Surrogate-model predictions

Si-vacancy-assisted migration of Si-site Zn in NiSi (space group Pnma) (orthorhombic) was studied in surrogate r²SCAN, where its migration barrier equals 1.72 eV.

Within ML-predicted r²SCAN, Te migration by the interstitial mechanism in Al2O3 (space group R-3c) (corundum, charge +2) is found to have a migration barrier of 2.52 eV.

Ti-vacancy-assisted migration of Ti-site Ta in TiO₂ (space group I4₁/amd) (anatase, -3 charge state) was studied in surrogate r²SCAN, where its migration barrier equals 2.77 eV.

Sᵢ diffusion in La₂O₃ (space group P-3m1) (hexagonal, neutral) was studied in ML-HSE06, where its migration barrier equals 0.96 eV.

Within estimated r²SCAN, As-vacancy-assisted migration of As-site F in GaAs (-1 charge state) is found to have a migration barrier of 2.65 eV.

C-vacancy-assisted migration of C-site Sn in SiC (space group P6₃mc) (4H, -1 charge state) was studied in ML-estimated r²SCAN, where its migration barrier equals 4.98 eV.

Sbᵢ diffusion in ZnS (space group F-43m) (zinc-blende, +1 charge state) was studied in ML-estimated HSE06, where its migration barrier equals 0.72 eV.

Inᵢ diffusion in ZnO (+1 charge state) was studied in ML-estimated r²SCAN, where its migration barrier equals 0.67 eV.